Machine-learning estimates, not calculations

compound  symmetry  system  functional  result
wurtzite GaN  P63mc  Be on the Ga sublattice and substitutional Nb on the Ga site on neighbouring sites  ML-estimated HSE06  fixed-charge binding energy for Be_Ga(-1) + Nb_Ga(+2) → Be_Ga–Nb_Ga(+1) 1.11 eV
θ-Al2O3  -  Te on O's site next to interstitial H  ML-HSE06  binding energy, neutral complex from neutral partners 0.36 eV
InGaZnO4  P2/m  nearest-neighbour configuration of Li occupying one Ga site and the Cd-on-Ga substitution, an ordered alloy  ML-HSE06  binding energy in the neutral charge state 0.7 eV
Hf0.5Zr0.5O2 in hafnia's polar orthorhombic form, with Hf and Zr in alternate (001) planes  -  Li interstitial as a nearest neighbour of the Sr_Hf substitutional defect  ML-estimated HSE06  complex binding energy, Sr_Hf(0) + Li_i(+1) → Sr_Hf–Li_i(+1) 0.29 eV
β-Ga2O3  -  Si on Ga's site next to interstitial Fe  ML-predicted HSE06  energy gain upon Si_Ga(+1) + Fe_i(+1) → Si_Ga–Fe_i(+2) -0.51 eV
zinc-blende ZnSe  -  Be_Zn-La_Zn pair  surrogate HSE06  binding energy (positive if they attract) (Fermi level at the valence band's top) 0.23 eV
monoclinic HfO2  -  one Sc atom in place of a host Hf atom and one Cd atom in place of a host Hf atom side by side  estimated HSE06  energy released by the reaction Cd_Hf(0) + Sc_Hf(-1) → Cd_Hf–Sc_Hf(-1) 0.43 eV
zircon-type ZrSiO4  -  Be at a Si site paired with a H atom at an interstitial site  estimated HSE06  pair binding energy at total charge +2 0.59 eV
In0.5Ga0.5As, with In and Ga in alternate (001) planes (the real alloy is mostly random)  -  complex of O substituting for As and a N_i interstitial  ML-predicted HSE06  defect-pair binding energy for O_As(+1) + N_i(-1) → O_As–N_i(0) 1.49 eV
diamond cubic Si  Fd-3m  Li_Si-Se_Si pair  ML-HSE06  pair binding energy for a Fermi level at the valence band's top 1.68 eV
rutile SnO2  P42/mnm  Se_O-Si_Sn pair  estimated HSE06  energy gain upon Se_O(+2) + Si_Sn(0) → Se_O–Si_Sn(+2) 1.11 eV
zinc-blende InP  F-43m  complex of substitutional hafnium on the indium sublattice and a Re_In substitution  estimated HSE06  binding energy (positive if they attract) (Hf_In(+1) + Re_In(+1) → Hf_In–Re_In(+2)) -0.2 eV
4H-SiC  -  complex of Al occupying one C site and the P-on-Si substitution at nearest-neighbour separation  estimated HSE06  binding energy of the +2 complex 0.46 eV
zinc-blende AlAs  -  germanium atom occupying an aluminum site next to a Mo_Al substitution  estimated HSE06  association energy for Ge_Al(+1) + Mo_Al(0) → Ge_Al–Mo_Al(+1) 0.06 eV
wurtzite AlN  P63mc  single Ti atom replacing Al and a single P atom replacing N on neighbouring sites  surrogate HSE06  energy released by the reaction P_N(0) + Ti_Al(+1) → P_N–Ti_Al(+1) 0.35 eV
c-In2O3  -  Be at an interstitial site with W substituting for In as its nearest neighbour  ML-HSE06  binding energy (positive if they attract) (W_In(+3) + Be_i(+2) + 3 e⁻ → W_In–Be_i(+2)) -0.53 eV
monoclinic ZrO2  -  extra H atom between lattice sites and Na at an interstitial site on neighbouring sites  surrogate HSE06  pair binding energy at total charge +2 -0.04 eV
quartz (SiO2)  P3221  complex of an extra, interstitial N atom and interstitial O  ML-HSE06  Fermi-level-dependent binding energy at the valence band's top 0.53 eV
C-type Y2O3  -  H interstitial beside Mn on the Y site  ML-predicted HSE06  stabilization energy of the pair in Mn_Y(-2) + H_i(-1) → Mn_Y–H_i(-3) -0.46 eV
zinc-blende SiGe  -  substitutional Zn on the Ge sublattice beside B replacing a Si atom, an ordered alloy  ML-HSE06  pair binding energy (B_Si(-1) + Zn_Ge(-2) → B_Si–Zn_Ge(-3)) -0.92 eV
sinoite (Si2N2O)  -  rhenium in place of one silicon atom next to the nitrogen vacancy  estimated HSE06  binding energy of the complex formed via Re_Si(+1) + v_N(+1) → Re_Si–v_N(+2) 0.36 eV
alpha-quartz GeO2  -  one Cr atom in an interstitial position next to Be substituting for Ge  ML-estimated HSE06  binding energy, neutral complex from neutral partners 6.52 eV
hafnon, HfSiO4  -  Nb_Hf-V_O pair  ML-HSE06  binding energy (positive if they attract) (Nb_Hf(-1) + v_O(-1) → Nb_Hf–v_O(-2)) 0.86 eV
zinc-blende CdTe  F-43m  As on Te's site next to Fe on Cd's site  surrogate HSE06  stabilization energy of the pair in As_Te(+1) + Fe_Cd(0) → As_Te–Fe_Cd(+1) 0.43 eV